# Surrogate-model predictions for real and hypothetical materials (not calculations)

Task: estimate the ML-r2SCAN result for the (11-22) surface of CuNb3Se6 (space group P63/mcm).
Answer: electron work function 4.95 eV

Task: estimate the ML-r2SCAN result for a (121)-oriented surface of BaSc5Au2 (space group Immm).
Answer: electron work function 3.03 eV

Q: What does ML-r2SCAN give for a (112)-oriented surface of Y2SnSi2 (space group P4/mbm)?
A: The electron work function is 3.85 eV.

Task: estimate the ML-r2SCAN+rVV10 result for a (101)-oriented surface of PbLa2Sb2Te3 (space group P4/nmm).
Answer: electron work function 4.31 eV

Task: estimate the ML-r2SCAN+rVV10 result for a (0001)-oriented surface of BaNbS3 (space group P63/mmc).
Answer: electron work function 3.77 eV

Task: estimate the ML-r2SCAN result for a (001)-oriented surface of Ca2Mg10TiZn4Pt2 (space group Immm).
Answer: electron work function 3.27 eV

Q: What does ML-r2SCAN give for a (211)-oriented surface of VMo4SeS2 (space group I4/mcm)?
A: The electron work function is 4.42 eV.

Q: What does ML-r2SCAN give for the (211) surface of Ta3Sb (space group P42/n)?
A: The electron work function is 3.96 eV.

Q: What does ML-r2SCAN give for the (210) surface of CaSc15Pt9Au12 (space group P4/m)?
A: The electron work function is 3.65 eV.

Q: What does ML-r2SCAN give for a (20-21)-oriented surface of Zr5Nb2 (space group P6/mmm)?
A: The electron work function is 3.57 eV.

Q: What does ML-r2SCAN give for the (102) surface of Zr4NbAl3 (space group I4/mcm)?
A: The electron work function is 3.88 eV.

Task: estimate the ML-PBEsol result for a (001)-oriented surface of Zn3Ga (space group I4/mmm).
Answer: electron work function 4.31 eV